Estimates for ideal, clean interfaces

Q: What does ML-predicted r2SCAN+rVV10 give for a monoclinic Sr₂Ru₃O₁₀(100)/cubic TaIr₃(110) stack?
A: The ideal work of separation (W_sep) is 3.41 J m⁻².

Task: estimate the ML-predicted r2SCAN+rVV10 result for a silica(100) (P4₁2₁2)/cubic sodium bromide (110) stack.
Answer: ideal work of separation (W_sep) 1.36 J m⁻²

Q: What does ML-predicted r2SCAN+rVV10 give for a cubic ScPt₃(110)/half-Heusler yttrium platinum antimonide (110) stack (remark: this method failed a lab check: work of separation)?
A: The ideal work of separation (W_sep) is 3.12 J m⁻².

Q: What does ML-predicted r2SCAN+rVV10 give for an orthorhombic BaPd(111)/hexagonal molybdenum ditelluride (0001) stack (remark: this method failed a lab check: work of separation)?
A: The ideal work of separation (W_sep) is 0.76 J m⁻².

Task: estimate the ML-predicted r2SCAN+rVV10 result for a cubic lanthanum tristannide (111)/hexagonal copper scandium oxide (101̄0) stack (remark: this method failed a lab check: work of separation).
Answer: ideal work of separation (W_sep) 0.95 J m⁻²

Task: estimate the ML-predicted r2SCAN+rVV10 result for Fddd TiGe2(111) on Pnma HfSi(001).
Answer: ideal work of separation (W_sep) 2.35 J m⁻²

Task: estimate the ML-predicted r2SCAN+rVV10 result for a palladium(001)/tantalum pentoxide (111) (B-type pentoxide type) stack (remark: this method failed a lab check: a work of adhesion's change between two substrates).
Answer: separation work 1.11 J m⁻²

Task: estimate the ML-predicted r2SCAN+rVV10 result for a hexagonal Nb₂AlC(0001)/C15 NdMg₂(111) stack.
Answer: ideal work of separation (W_sep) 3.06 J m⁻²